Formula & Functional & Remark & Result \\
\hline
amorphous 69.3SiO$_{2}$–21.6Sc$_{2}$O$_{3}$–9.2Al$_{2}$O$_{3}$ (mol%) & ML-HSE & a learned potential made the glass & estimated gap with tail states 5.6 eV \\
a-Ge$_{23}$Si$_{13}$Sb$_{64}$ & ML-HSE & a learned potential made the glass & estimated gap without tail states 1.3 eV \\
a-Ge$_{17}$Sb$_{16}$Te$_{59}$S$_{8}$ & ML-r2SCAN+D3 & a learned potential made the glass & estimated gap without tail states 1.0 eV \\
a-Ti$_{0.45}$Si$_{0.38}$Ta$_{0.17}$O$_{1.39}$N$_{0.463}$ & ML-HSE & a learned potential made the glass & estimated gap with tail states 3.1 eV \\
a-Ge$_{22}$Si$_{4}$Se$_{74}$ & ML-r2SCAN+D3 & a learned potential made the glass & estimated gap without tail states 1.8 eV \\
a-Sb$_{26}$As$_{15}$Se$_{32}$Te$_{27}$ & ML-HSE & a learned potential made the glass & estimated gap without tail states 1.5 eV \\
amorphous Ga20Sb20Se60 & ML-r2SCAN+D3 & a learned potential made the glass & estimated gap without tail states 1.7 eV \\
amorphous YSiAlTiON (15.5 at.% Y, 12.4 at.% Si, 7 at.% Al, 3.9 at.% Ti, 51.5 at.% O and 9.8 at.% N) & ML-HSE & a learned potential made the glass & estimated gap with tail states 3.9 eV \\